Estimates, from a fitted model

Each compound, then its ML-estimated fundamental band gap [electron-volts]
Ba2MnAg1.86Se1.96S0.04O2: 1.23
La0.9Dy0.1ZnPO: 1.64
Na2CdSn3Se8: 1.90
LiLaSe8S2 (P-1): 1.75
Cu3O4: 1.19
SnPb0.08Bi3.92Te7: 0.18
RbBaScO3: 4.77
Rb0.06Hg3Tl1.94Se4: 1.58
AlSi3AgSe8: 2.76
Ba3Ga2BAs3P2: 1.15
TbDySn2O7: 4.58
Sm0.03Nd0.97TaO4: 4.69
Sr2Ti4O9F2: 3.11
CeGdBr4: 1.82
Mn2.1V2Co0.9O8: 1.73
RbSr0.09Ge0.91Br3: 2.66
Fe3SbO7: 2.17
Bi3Fe5S12: 0.58
In20.2B5.8Se38: 1.80
Rb3CaGe3Sb3O16: 4.04
SnBi4Se7: 0.40
RbCe2AgSe4: 1.63
Cs3Al3Se10: 2.28
Na2ZnTe2: 2.54
Sn0.45Ca0.55Se: 1.10
Tl0.675Ga0.62Ge0.365Se0.02S1.98: 2.69
Ga0.99In0.01Al2Te3: 1.96
RbPbBr1.4Cl1.6: 2.85
GaAs0.94Bi0.06: 1.04
ZrTa2S7 (Fddd): 0.89
V0.01W0.99S2: 2.04
CuDy0.3Lu0.7HfS4: 1.46